Gd₃BiO₃ (001) (C2/m) covered by BaHBr (101) (P4/nmm) was studied in ML-r²SCAN+rVV10 with HSE06 band edges (remark: 4f levels left out), where its valence offset (film less substrate) equals -4.11 eV.
Within ML-hybrid DFT (HSE06), Rb2Si5Pb6O17 (P1) is found to have an estimated band gap of 4.05 eV.
Within ML-r²SCAN+rVV10, ordered In₀.₂₅Ga₀.₂₅Al₀.₅Cl₂ (P-3m1) is found to have a mean electron effective mass of 0.99 m_e.
K₂Tl₂MnO₆ (C2/m) was studied in ML-DFT (r2SCAN), where its formation energy equals -1.41 eV/atom.
Within ML-DFT (r2SCAN), LiTlS (R-3m) is found to have a hole mass of 0.53 m_e.
Within ML-DFT (r2SCAN), LaPrAl₈Si₄Pd₅ (P4/mmm) is found to have a plasma frequency of 4.03 eV.
Within ML-PBEsol+SOC, LaAu₅ (P1) is found to have a phonon-limited resistivity at 300 K of 42.8 μΩ cm.
Within ML-DFT (r2SCAN), the ScMn/a-SiO₂ interface (remark: a learned potential made the glass; this method failed a lab check) is found to have an effective work function of 3.31 eV.
A substitutional Ba impurity at the Rb site in RbDyS₂ (R-3m) was studied in ML-hybrid DFT (HSE06) (remark: further charges may be stable; 4f levels left out), where its transition level above valence band (+1/0) equals 3.16 eV.
Cu₆VNbS₈ (P-4m2) was studied in ML-DFT (r2SCAN), where its static dielectric constant equals 6.6.
Within ML-DFT (r2SCAN), Pt₂AcGa (P4/mmm) is found to have a formation energy of -0.98 eV/atom.
Within ML-r²SCAN+rVV10, C₁₃H₁₀Br₂N₂O (C2/c) is found to have an estimated band gap of 3.10 eV.
Within ML-DFT (r2SCAN), MgP (P4₂/mnm) (remark: without LO-TO splitting) is found to have a highest zone-center phonon frequency of 448 cm-1.
amorphous Ge78Zn19Hf3 oxide was studied in ML-r²SCAN+rVV10 (remark: a learned potential made the glass), where its formation energy equals -1.76 eV/atom.
Within an ML model of a dielectric-dependent hybrid+SOC, the BaGe₀.₂₅Hf₀.₇₅O₃/Pb₀.₅Sr₀.₅HfO₃ interface, strained to PbHfO₃ (001) (remark: this method failed a lab check) is found to have a hole barrier from the first layer into the second of -1.10 eV.
Ca₃Ru₂O₈ (C2/m) was studied in ML-r²SCAN+rVV10, where its hole mass equals 5.2 m_e.